{"compound": "Mg (0001) coating on YTaO₄ (010) (M′-fergusonite structure)", "method": "ML-r2SCAN+rVV10", "remark": "this method failed a lab check", "ideal work of separation [J/m^2]": 0.56}
{"compound": "ordered Zn₀.₇₅Cd₀.₂₅Se", "space_group": "Pmn2₁", "method": "ML-r2SCAN+rVV10", "remark": "without LO-TO splitting", "ω_max(Γ) [cm^-1]": 227}
{"compound": "Cd₀.₉₃₇₅Zn₀.₀₆₂₅Se/ZnTe₀.₃₇₅S₀.₆₂₅ grown on AlP₀.₇₅Sb₀.₂₅(001)", "method": "ML-HSE06 + spin-orbit coupling", "remark": "this method failed a lab check", "valence-band edge of the first layer above that of the second layer [eV]": -0.23}
{"compound": "fcc Cu", "system": "single manganese impurity atom", "method": "ML-DFT (r2SCAN)", "dissolution energy from the elemental solute [eV]": 0.16}